Surrogate-model predictions

Calculations on Mg occupying one Ga site and the Cr_i defect side by side in wurtzite GaN [P63mc] with surrogate HSE06 (remark: shallow levels aren't counted) yield a ε(+1/0) above the valence band maximum of 2.25 eV. With surrogate HSE06, we obtain for one Ge atom in place of a host In atom next to a single F interstitial in zinc-blende InP (remark: shallow levels aren't counted) a ε(+2/0) − E_V of 0.03 eV.